Task: estimate the ML-r2SCAN+rVV10 result for Rh (100) (Fm-3m)/Y<sub>2</sub>C (0001) (R-3m), lattice match 2 (remark: this method failed a lab check).
Answer: separation work 4.44 J m-2

Q: What does ML-r2SCAN+rVV10 give for Pa-3 CuS2(100) on C2/m NbAs2(001) (remark: this method failed a lab check)?
A: The separation work is 2.37 J m-2.

Q: What does ML-r2SCAN+rVV10 give for Fm-3m Al(100) on Fm-3m Pd(110) (remark: this method failed a lab check)?
A: The separation work is 5.06 J m-2.

Task: estimate the ML-r2SCAN+rVV10 result for YSe (100) (Fm-3m)/CuAlTe<sub>2</sub> (001) (I-42d), lattice match 3 (remark: this method failed a lab check).
Answer: separation work 0.92 J m-2

Q: What does ML-r2SCAN+rVV10 give for Ba<sub>3</sub>MgNb<sub>2</sub>O<sub>9</sub> (0001) (P-3m1)/Bi<sub>2</sub>Te<sub>3</sub> (0001) (R-3m) (remark: this method failed a lab check)?
A: The separation work is 0.37 J m-2.

Task: estimate the ML-r2SCAN+rVV10 result for MoSi<sub>2</sub> (101) (I4/mmm)/C (0001) (P6<sub>3</sub>/mmc) (remark: this method failed a lab check).
Answer: separation work 0.33 J m-2

Task: estimate the ML-r2SCAN+rVV10 result for NbN (100) (Fm-3m)/BaZnOS (010) (Cmcm) (remark: this method failed a lab check).
Answer: separation work 0.72 J m-2

Task: estimate the ML-r2SCAN+rVV10 result for TaN (10-10) (P-6m2)/FeS<sub>2</sub> (100) (Pa-3) (remark: this method failed a lab check).
Answer: separation work 0.96 J m-2

Q: What does ML-r2SCAN+rVV10 give for ScAlO<sub>3</sub> (100) (Pnma)/Bi<sub>2</sub>O<sub>2</sub>Se (103) (I4/mmm) (remark: this method failed a lab check)?
A: The separation work is 1.10 J m-2.

Task: estimate the ML-r2SCAN+rVV10 result for SiO<sub>2</sub> (10-10) (P3<sub>2</sub>21)/RbAgO (110) (I4/mmm) (remark: this method failed a lab check).
Answer: separation work 1.68 J m-2

Q: What does ML-r2SCAN+rVV10 give for Au (111) (Fm-3m)/RuAl (110) (Pm-3m), lattice match 3 (remark: this method failed a lab check)?
A: The separation work is 3.18 J m-2.

Q: What does ML-r2SCAN+rVV10 give for Cmcm TaB(010) on Fm-3m KF(100) (remark: this method failed a lab check)?
A: The separation work is 0.73 J m-2.

Task: estimate the ML-r2SCAN+rVV10 result for Tm (0001) (P6<sub>3</sub>/mmc)/SrCu<sub>2</sub>O<sub>2</sub> (100) (I4<sub>1</sub>/amd) (remark: this method failed a lab check).
Answer: separation work 2.71 J m-2

Task: estimate the ML-r2SCAN+rVV10 result for GeTe (100) (Fm-3m)/LaScO<sub>3</sub> (001) (Pnma) (remark: this method failed a lab check).
Answer: separation work 0.89 J m-2

Q: What does ML-r2SCAN+rVV10 give for MgAg (100) (Pm-3m)/Ba<sub>2</sub>TiO<sub>4</sub> (10-1) (P2<sub>1</sub>/c) (remark: this method failed a lab check)?
A: The separation work is 1.01 J m-2.

Task: estimate the ML-r2SCAN+rVV10 result for Pnma LaGaO3(110) on P42/mmc PtS(101) (remark: this method failed a lab check).
Answer: separation work 1.19 J m-2

Q: What does ML-r2SCAN+rVV10 give for CaMg<sub>2</sub>As<sub>2</sub> (0001) (P-3m1)/Ga<sub>2</sub>Te<sub>5</sub> (100) (I4/m) (remark: this method failed a lab check)?
A: The separation work is 0.39 J m-2.

Task: estimate the ML-r2SCAN+rVV10 result for Ni<sub>2</sub>Si (001) (Pnma)/Hf<sub>3</sub>Al<sub>3</sub>C<sub>5</sub> (0001) (P6<sub>3</sub>/mmc) (remark: this method failed a lab check).
Answer: separation work 3.50 J m-2

Task: estimate the ML-r2SCAN+rVV10 result for CdSe (110) (F-43m)/ZrO<sub>2</sub> (100) (P4<sub>2</sub>/nmc), lattice match 2 (remark: this method failed a lab check).
Answer: separation work 0.65 J m-2

Q: What does ML-r2SCAN+rVV10 give for P-3m1 Zr5Te6(10-10) on Pnnm FeSe2(101) (remark: this method failed a lab check)?
A: The separation work is 1.30 J m-2.

Task: estimate the ML-r2SCAN+rVV10 result for NbSb<sub>2</sub> (20-1) (C2/m)/W (111) (Im-3m), lattice match 4 (remark: this method failed a lab check).
Answer: separation work 3.04 J m-2

Q: What does ML-r2SCAN+rVV10 give for Pm-3m NdZn(110) on I4/mcm CuAl2(110), fit 2 (remark: this method failed a lab check)?
A: The separation work is 2.38 J m-2.

Q: What does ML-r2SCAN+rVV10 give for Cs2PtCl6 (111) (Fm-3m) on top of AgLaOS (001) (P4/nmm) (remark: this method failed a lab check)?
A: The separation work is 0.55 J m-2.

Q: What does ML-r2SCAN+rVV10 give for WSi<sub>2</sub> (001) (I4/mmm)/BiGaO<sub>3</sub> (001) (Pcca) (remark: this method failed a lab check)?
A: The separation work is 1.82 J m-2.